Estimated by a model fitted to DFT

## monoclinic ZrO2, Ga_O-Mg_Zr complex
ML-estimated HSE06 results
fixed-charge binding energy for Ga_O(+5) + Mg_Zr(0) → Ga_O–Mg_Zr(+5): 2.12 eV

## baddeleyite-type HfO2, nearest-neighbor pair of an extra, interstitial nitrogen atom and a Co_i interstitial
surrogate HSE06 results
binding energy of the complex formed via Co_i(+2) + N_i(+1) → Co_i–N_i(+3): -0.03 eV

## diamond cubic Si, Pd substituting for Si beside substitutional In on the Si sublattice
ML-estimated HSE06 results
binding energy of the complex formed via In_Si(-1) + Pd_Si(+1) → In_Si–Pd_Si(0): 0.99 eV

## cubic BN, nearest-neighbor pair of interstitial Co and a V_N vacancy
estimated HSE06 results
binding energy (positive if they attract) (Fermi level at the conduction band's bottom): 4.12 eV

## zinc-blende ZnTe, complex of titanium replacing a zinc atom and a cobalt atom at an interstitial site
ML-HSE06 results
energy gain upon Ti_Zn(0) + Co_i(0) → Ti_Zn–Co_i(0): 0.52 eV

## 2H-WS2 (space group P63/mmc), Se_S substitutional defect with a single Cu atom replacing W as its nearest neighbour
ML-predicted HSE06 results
pair binding energy for a Fermi level at the valence band's top: 0.13 eV

## alpha-Al2O3 (space group R-3c), Ca_Al-Be_i complex
surrogate HSE06 results
binding energy (positive if they attract) (Ca_Al(0) + Be_i(+2) → Ca_Al–Be_i(+2)): 0.53 eV

## bulk 2H-WSe2, vacant selenium site beside substitutional silver on the tungsten sublattice
ML-predicted HSE06 results
energy released by the reaction Ag_W(-1) + v_Se(0) → Ag_W–v_Se(-1): 1.44 eV

## CuAu-I ordered InGaAs2, complex of substitutional Ti on the In site and the C-on-Ga substitution at nearest-neighbour separation, an ordered alloy
estimated HSE06 results
binding energy, neutral complex from neutral partners: -0.27 eV

## wurtzite ZnO, V_Zn-Be_i complex
ML-HSE06 results
reaction energy gain for v_Zn(-2) + Be_i(+2) → v_Zn–Be_i(0): 4.15 eV

## HfZrO4 (space group Pc), Ga at a site normally held by Zr directly beside an extra Be atom between lattice sites, an ordered alloy
ML-estimated HSE06 results
binding energy (positive if they attract) (Fermi level at mid-gap): 1.06 eV

## α-quartz SiO2, nearest-neighbour configuration of one Fe atom in place of a host Si atom and a single Na interstitial
ML-predicted HSE06 results
binding energy (Fermi level at mid-gap): 1.26 eV

## 4H-SiC, Sc_Si-Cl_i pair
estimated HSE06 results
binding energy evaluated at the conduction band's bottom: 0.29 eV

## rutile GeO2, Al on Ge's site next to Cl on O's site
surrogate HSE06 results
complex binding energy for total charge 0: 0.66 eV

## wurtzite AlN, single Zr atom replacing Al in the first coordination shell of substitutional Fe on the Al site
ML-predicted HSE06 results
Fermi-level-dependent binding energy at the conduction band's bottom: 0.38 eV

## diamond, complex of substitutional As on the C sublattice and Ti on the C site
surrogate HSE06 results
binding energy in the neutral charge state: 1.3 eV

## β-Si3N4 (space group P63/m), Sn in place of one Si atom beside Be in place of one Si atom
surrogate HSE06 results
defect-pair binding energy for Be_Si(-2) + Sn_Si(-2) → Be_Si–Sn_Si(-4): -1.39 eV

## CaF2 (space group Fm-3m), one Si atom in place of a host Ca atom next to Be on the Ca sublattice
ML-predicted HSE06 results
energy lowering upon pairing, Be_Ca(0) + Si_Ca(-2) → Be_Ca–Si_Ca(-2): 1.48 eV

## crystalline InGaZnO4, with Ga and Zn ordered in rows, nearest-neighbour configuration of Be substituting for Zn and a vacancy on the Ga sublattice
ML-estimated HSE06 results
fixed-charge binding energy for Be_Zn(+1) + v_Ga(0) → Be_Zn–v_Ga(+1): 0.73 eV

## wurtzite BeO (space group P63mc), Cd in place of one Be atom paired with Na replacing a Be atom
ML-HSE06 results
charge-conserving binding energy for Cd_Be(+1) + Na_Be(0) → Cd_Be–Na_Be(+1): 0.53 eV

## wurtzite GaN (space group P63mc), interstitial F next to interstitial Ni
surrogate HSE06 results
binding energy with the Fermi level at the conduction band's bottom: 0.43 eV

## zinc-blende SiGe, nearest-neighbor pair of antimony on the silicon site and palladium replacing a silicon atom, an ordered alloy
estimated HSE06 results
binding energy for E_F pinned at mid-gap: 0.28 eV

## β-Ga2O3 (space group C2/m), single Si atom replacing Ga directly beside the Hf_Ga substitutional defect
ML-predicted HSE06 results
binding energy (attraction positive) for Hf_Ga(+1) + Si_Ga(+1) → Hf_Ga–Si_Ga(+2): -0.28 eV

## bixbyite In2O3, nearest-neighbour pair of one Mo atom in place of a host In atom and an extra Cu atom between lattice sites
ML-predicted HSE06 results
binding energy of the pair in charge state +4: -0.93 eV